Values estimated by a neural network for known or invented materials:

With ML-r2SCAN with HSE06 band edges, we obtain for lithium at the strontium position in strontium molybdate(VI) (space group No. 125) (remark: further charges may be stable) a (0/−) level relative to the valence band maximum of 1.3 eV.

Calculations on PdH on a GaN(10-10) substrate with ML-r2SCAN with HSE06 band edges (remark: this method failed a lab check) yield an n-type Schottky barrier height of 1.1 eV.